Surrogate-model predictions

Calculations on the 1NN complex of the Ge_Si substitutional defect with substitutional Ag on the C site in 4H-SiC with estimated HSE06 (remark: shallow levels aren't counted) yield a transition level above valence band (+1/0) of 0.94 eV. With estimated HSE06, we obtain for As on the N sublattice as a nearest neighbour of In at a site normally held by Al in wurtzite AlN (remark: shallow levels aren't counted) a +3/+2 level, VBM-referenced of 0.53 eV.